Estimated by a model fitted to DFT

Q: What does ML-HSE06 give for a nearest-neighbor pair of a Cl interstitial and Nb replacing a Ge atom in quartz-type GeO2 (remark: shallow levels aren't counted)?
A: The location of ε(+1/0) above the valence band edge is 2.67 eV.